Machine-learning estimates, not calculations

{"formula": "PtCoO2 (01-12) with a Tm (10-11) overlayer", "xc": "ML-predicted r2SCAN+rVV10", "ideal work of separation (W_sep) [J m⁻²]": 4.67}
{"formula": "Pb (111) with a CaTi2O4 (010) overlayer", "xc": "ML-predicted r2SCAN+rVV10", "ideal work of separation (W_sep) [J m⁻²]": 1.25}
{"formula": "Cu2ZnGeS4 (001) with an Ag (100) overlayer", "xc": "ML-predicted r2SCAN+rVV10", "remark": "this method failed a lab check: work of separation", "ideal work of separation (W_sep) [J m⁻²]": 0.91}
{"formula": "SrCaSn (100) with a cubic TaN (100) overlayer", "xc": "ML-predicted r2SCAN+rVV10", "remark": "this method failed a lab check: work of separation", "ideal work of separation (W_sep) [J m⁻²]": 0.86}